# Values estimated by a neural network for possibly hypothetical materials

V3OIAl6 (P21/m)
functional: ML-HSE06 hybrid DFT
estimated band gap: 0.0 eV

Sr0.5Pb0.5ZrO3/PbZr0.75Ti0.25O3 heterostructure on a (001) KTaO3 substrate
functional: an ML model of a dielectric-dependent hybrid with spin–orbit coupling
remark: this method failed a lab check
hole barrier from the first layer into the second: 0.1 eV

PdS (P42/m), Cl on S's site
functional: ML-r2SCAN with HSE06 band edges
remark: further charges may be stable
transition level above valence band (+1/0): 0.8 eV

β-Al1.25Ga0.75O3/β-AlSc0.5Ga0.5O3 heterostructure on a (−201) β-Ga2O3 substrate
functional: an ML model of a dielectric-dependent hybrid with spin–orbit coupling
remark: this method failed a lab check
hole barrier from the first layer into the second: 0.0 eV